Estimates, from a fitted model

# ML-estimated volume per atom [Å³]
Zn$_4$SiSe$_6$: 22.9
InRe$_4$C$_{14}$Br$_3$O$_{14}$: 18.89
Cu$_2$Ni: 11.40
Ca4Ge4S: 24.0
SrSn$_2$O$_4$: 15.32
NaTl3Cr2O8: 14.82
LiAu7: 16.37
CoAsOs: 13.15
Na5MnHO5 [C2/c]: 12.22
Fe$_2$SnS$_4$: 19.61
Ba$_2$Cl$_8$PdTl$_2$: 30.4
SrCsAlCl₆: 30.5
monoclinic MgC$_2$(ON)$_2$ [C2/c, #15]: 10.79
In$_2$C$_2$O$_7$: 11.28
CsCl-type BeFe: 9.39
Zn$_5$Si$_{16}$Te$_{10}$: 25.2